Approximate values from a learned model for possibly hypothetical materials

ML-DFT (r2SCAN) predicts that BaSiS₃ in C2/c has a static dielectric constant of 9. ML-DFT (r2SCAN) predicts that NaZn₄Sb₃ in P6₃/mmc has a shear modulus of 19 GPa.